These calculated values have been blurred a little, so none is exact.

The predicted segregation energy (from the interior of In0.5Ga0.5As) for the Sn-for-Ga or Sn-for-In substitution at the heterointerface of In0.5Ga0.5As on (001)-oriented InP (1.43 x 10^14 cm^-2), using approximate r²SCAN, is 0.02 eV.
Approximate HSE06 puts the top of the highest hop in which the guest moves for vacancy-mediated fluorine diffusion on the oxygen sublattice in La2O3 (P-3m1, hexagonal, q = +3) (remark: The guest and the vacancy have formal charges of one sign, so they may repel, and be kept together only by the definition) at about 0.62 eV.
Question: For the Zr impurity in Rh at T = 550 K, what is the segregation energy at the deepest site in approximate r²SCAN? Answer: -0.59 eV.
Based on approximate r²SCAN, the vacancy formation energy for Ti migration by the vacancy mechanism in Au (Fm-3m, fcc, on Au's site, paired with a vacancy of Au) is estimated at about 0.52 eV.
Next is vacancy-mediated iron diffusion on the indium sublattice in InP (F-43m, zinc-blende, q = -3, unpaired electrons: 5), where approximate HSE06 puts the migration barrier (in all three dimensions) at about 1.5 eV.
With approximate r2SCAN+rVV10 with HSE06 band edges, the hole barrier from the lower sheet into the upper for 1L-WS2/1L-Cu2WS4 (remark: this method failed a lab check: barrier for holes) is -0.27 eV.
The table lists the approximate HSE06 segregation energy (from the interior of Al0.25Ga0.75As) for the In-for-Al or In-for-Ga substitution at the heterointerface of Al0.25Ga0.75As on (001)-oriented GaAs (1.56 x 10^14 cm^-2) as -0.03 eV.
We report the approximate r²SCAN free energy of segregation to grain boundaries for the Rh impurity in Al at T = 900 K as about -0.56 eV.
Entry for 1L-ScOBr/1L-SnO (remark: this method failed a lab check: barrier for holes): approximate r2SCAN+rVV10 with HSE06 band edges hole barrier from the lower sheet into the upper = about 2.30 eV.
For an oxygen divacancy (v(O)–v(O)) in β-Ga2O3, approximate r²SCAN gives the binding energy (positive if they attract) (v_O(0) + v_O(+2) → v_O–v_O(+2)) as about 0.8 eV.
[approximate PBE0] The binding energy (positive if they attract) (La_Hf(+1) + Sc_Hf(0) → La_Hf–Sc_Hf(+1)) for La on Hf's site next to Sc on Hf's site in HfO2 (Pca21) (remark: the host may rearrange around La_Hf–Sc_Hf(+1); the host may rearrange around La_Hf(+1)) is about 0.97 eV.
Entry for InGaAs (In content 50%)/InAlAs (In content 56.25%), strained to InP (001): approximate HSE06 with spin–orbit coupling electron barrier from the first layer into the second = 0.33 eV.
With approximate HSE06 with spin–orbit coupling, the shift of the electron barrier for substitutional Se on Si site 19, coordinated by 7 Ti, 1 Ge and 1 Si, in the amorphous layer at the Ti0.50(Si,Ge)0.50/Si0.5Ge0.5 interface (wide sample 2) is -0.1 eV.
Our approximate r2SCAN with HSE06 band edges estimate of the hole barrier for CoSi2 on H-terminated diamond(111) (remark: this method failed its lab check) is 0.4 eV.
In approximate r²SCAN, the valence band offset (Al0.25Ga0.75As less GaAs) associated with the interface of Al0.25Ga0.75As grown on (001) GaAs is -0.23 eV.
